Approximate values from a learned model for real and hypothetical materials (not calculations).

- tetragonal Cu2 Hf1 Ni9 in P4/mmm: ML-r²SCAN free-carrier plasma frequency 3.7 eV
- tetragonal La1 Sb2 Y3 in P4/mmm: ML-r²SCAN free-carrier plasma frequency 3.0 eV